The following values are all machine-learning estimates of the named functional's results, rather than calculations or measurements. Some random noise has been added.

For the interface segregation energy (referenced to the dopant inside the semiconductor, negative if the best interface site attracts it) of a single Sc interstitial at the interface between YGe and Si(110) (remark: an idealized interface), surrogate r2SCAN yields -2.18 eV.
In the surrogate r2SCAN description of YGe on Si(111) with an interstitial Nb atom at the interface (remark: an idealized interface), the dopant segregation energy is -1.6 eV.
Surrogate r2SCAN segregation energy per atom (most stable interface position minus a position inside the semiconductor) for interstitial H where YSb meets Ge(001) (remark: an idealized interface): -1.4 eV.
We consider an extra Sc atom between lattice sites in the interfacial region of MoSi2/Ge(001) (remark: an idealized interface), for which the surrogate r2SCAN minimum segregation energy (interface minus semiconductor interior, at the most favourable site) is about -2.5 eV.
Question: For the vanadium interstitial at the interface of Ge(001) with an overlayer of Ni3Ge (remark: an idealized interface), what is the segregation energy per atom (most stable interface position minus a position inside the semiconductor) in surrogate r2SCAN? Answer: -2.8 eV.
Applied to the Be_Ge substitutional defect at an interface site in the Rh (fcc)/Ge(110) stack (remark: an idealized interface), surrogate r2SCAN gives the segregation energy (energy change on moving the dopant from inside the semiconductor to its most stable interface site) as -1.17 eV.
Property: segregation energy (energy change on moving the dopant from inside the semiconductor to its most stable interface site); system: As on a host lattice site at an interface site in the amorphous TaYO4/Si(001) stack (remark: an idealized interface; a learned potential made the glass); surrogate r2SCAN value: -0.5 eV.
